These calculated values have been blurred a little, so none is exact

## 2H-MoS2 in P63/mmc, P on S's site next to a vacancy of Mo
approximate HSE06 results
remark: P_S–v_Mo(-1) can rearrange into a lower defect; P_S–v_Mo can rearrange into a lower defect
stabilization energy of the pair in P_S(-1) + v_Mo(0) → P_S–v_Mo(-1): 1.62 eV

## monoclinic HfO2 in P21/c, F substituting for O paired with an O vacancy
approximate HSE06 results
complex binding energy, F_O(0) + v_O(-1) → F_O–v_O(-1): 0.68 eV

## α-Al2O3, Hf on Al's site next to N on O's site
approximate HSE06 results
fixed-charge binding energy for Hf_Al(+1) + N_O(+1) → Hf_Al–N_O(+2): -0.15 eV

## crystalline InGaZnO4, with Ga and Zn ordered in rows, Ga-on-Zn substitution and Zn occupying one Ga site on neighbouring sites
approximate HSE06 results
energy lowering upon pairing, Ga_Zn(+1) + Zn_Ga(0) → Ga_Zn–Zn_Ga(+1): 0 eV

## 4H-SiC, Cl in place of one C atom next to P in place of one C atom
approximate HSE06 results
binding energy when E_F lies at the conduction band's bottom: 0.09 eV

## α-quartz SiO2, B_Si-P_Si complex
approximate HSE06 results
charge-conserving binding energy for B_Si(-1) + P_Si(+1) → B_Si–P_Si(0): 1.48 eV

## Hf0.5Zr0.5O2 in hafnia's polar orthorhombic form, with Hf and Zr in alternate (001) planes, Ga on Hf's site next to Y on Zr's site
approximate HSE06 results
pair binding energy at total charge -2: -0.32 eV